Estimated by a model fitted to DFT

We ran surrogate HSE06 on interstitial N next to interstitial N in monoclinic HfO2 (P21/c) and found that its pairing energy (positive means attraction) for (N_i–N_i)⁰ from N_i⁰ + N_i⁰ is 1.87 eV.
We ran ML-estimated HSE06 on Sc replacing Si adjacent to a H interstitial defect in 4H-SiC and found that its pairing energy (positive means attraction) for (Sc_Si–H_i)⁰ from Sc_Si⁻¹ + H_i⁺¹ is 1.69 eV.
We ran ML-predicted HSE06 on Hf replacing Al adjacent to a Co interstitial defect in corundum (Al2O3) and found that its pairing energy (positive means attraction) for (Hf_Al–Co_i)⁺⁴ from Hf_Al⁺¹ + Co_i⁺³ is -1.24 eV.